1. BaBi3O4TeI (C2/m), (110) surface: ML-DFT-r2SCAN ionization potential (IP) 4.9 eV
2. Cu(111) on SnO$_{2}$(101) (rutile type): ML-r2SCAN+rVV10 with HSE06 band edges n-type barrier height 0.0 eV